Estimates for ideal, clean interfaces

NiAs-type RhTe (10-10)/zircon-type NbBO4 (100) interface by surrogate r2SCAN+rVV10 (remark: this method failed a lab check: work of separation) → work of separation 0.4 J/m²
tetragonal Mo5Ge3 (110)/cubic Nb3Al2C (110) interface by surrogate r2SCAN+rVV10 → work of separation 4.2 J/m²
Fd-3m HfW2(100) on Pnma TiSi(110) by surrogate r2SCAN+rVV10 → work of separation 4.3 J/m²
Pt3Sn (111) coating on Ni2B (112) by surrogate r2SCAN+rVV10 (remark: this method has passed no lab check, and failed one on pairs that react) → work of separation 3.5 J/m²